Output of a DFT surrogate for materials that may not exist (not first-principles results):

According to ML-r2SCAN, quasi-harmonic to first order, Ir₂Sn₃Cr₂₀Ca₃ [Pmm2] has an α_V/3 at 300 K (r2SCAN) of 12 10⁻⁶/K.
According to ML-r²SCAN, Hf₂TiO₆ [Cc] has a direction-averaged coefficient of linear thermal expansion (CLTE) at 300 K of 7 10⁻⁶/K.